Pd2Ga (Pnma, No. 62)
functional: ML-r²SCAN
room-temperature resistivity: 16 uOhm cm

V5Ge3 (I4/m, No. 87)
functional: ML-r²SCAN
room-temperature resistivity: 95 uOhm cm

Y4Ge3Al16 (P4/mmm, No. 123)
functional: ML-r²SCAN
room-temperature resistivity: 20 uOhm cm

W2Ge (P4/mmm)
functional: ML-PBEsol with spin–orbit coupling
room-temperature resistivity: 38 uOhm cm

YB2C2 (P4/mbm, No. 127)
functional: ML-r²SCAN
room-temperature resistivity: 17 uOhm cm

BaZnSnBi (I4/mmm, No. 139)
functional: ML-r²SCAN
room-temperature resistivity: 52 uOhm cm

Nd (Fm-3m, No. 225)
functional: ML-PBEsol with spin–orbit coupling
room-temperature resistivity: 39 uOhm cm

BaZnBi2 (I4/mmm, No. 139)
functional: ML-r²SCAN
room-temperature resistivity: 49 uOhm cm

NdCuGe9C3 (Pm, No. 6)
functional: ML-r²SCAN
room-temperature resistivity: 45 uOhm cm

In2Sb2Te5 (P-3m1)
functional: ML-r²SCAN
room-temperature resistivity: 117 uOhm cm

Re4Fe3Os (Amm2, No. 38)
functional: ML-r²SCAN
room-temperature resistivity: 46 uOhm cm

Sc15Te4S9 (I4/mmm, No. 139)
functional: ML-r²SCAN
room-temperature resistivity: 85 uOhm cm

Li4Zn (R-3m)
functional: ML-r²SCAN
room-temperature resistivity: 13 uOhm cm

Zn2PdRh (Fm-3m, No. 225)
functional: ML-r²SCAN
room-temperature resistivity: 3.6 uOhm cm

LiMgPt (Cmcm, No. 63)
functional: ML-r²SCAN
room-temperature resistivity: 11 uOhm cm

Ru2MnAl (Fm-3m, No. 225)
functional: ML-GGA-PBEsol
room-temperature resistivity: 31 uOhm cm

La3ZrIn12 (P4/mmm, No. 123)
functional: ML-r²SCAN
room-temperature resistivity: 23 uOhm cm

Ti2MnFe (Fm-3m)
functional: ML-r²SCAN
room-temperature resistivity: 18 uOhm cm

CrFe (P-3m1, No. 164)
functional: ML-GGA-PBEsol
room-temperature resistivity: 43 uOhm cm

Ga5Fe9Ru6C5 (Cccm, No. 66)
functional: ML-GGA-PBEsol
room-temperature resistivity: 115 uOhm cm

Ce2Ni12P7 (P-6, No. 174)
functional: ML-GGA-PBEsol
room-temperature resistivity: 131 uOhm cm

LiCu2S2 (P-4m2, No. 115)
functional: ML-r²SCAN
room-temperature resistivity: 33 uOhm cm

Si2Bi3P6H (P-6m2, No. 187)
functional: ML-r²SCAN
room-temperature resistivity: 47 uOhm cm

Ag5CdSi (P4/mmm)
functional: ML-GGA-PBEsol
room-temperature resistivity: 7 uOhm cm

DyCuIn (P-62m, No. 189)
functional: ML-r²SCAN
room-temperature resistivity: 29 uOhm cm

Al6Zr2C7 (Fm-3m, No. 225)
functional: ML-r²SCAN
room-temperature resistivity: 53 uOhm cm

Pt14CuGe (Cmmm, No. 65)
functional: ML-GGA-PBEsol
room-temperature resistivity: 24 uOhm cm

YSe (P63/mmc)
functional: ML-r²SCAN
room-temperature resistivity: 56 uOhm cm

P (Imma, No. 74)
functional: ML-r²SCAN
room-temperature resistivity: 19 uOhm cm

Ca7Ni4Sb4Pd2Au5 (C222, No. 21)
functional: ML-r²SCAN
room-temperature resistivity: 31 uOhm cm

Mn3Ti8N12 (C2/m, No. 12)
functional: ML-GGA-PBEsol
room-temperature resistivity: 90 uOhm cm

Co3Ni10Ge2W5 (P1, No. 1)
functional: ML-r²SCAN
room-temperature resistivity: 91 uOhm cm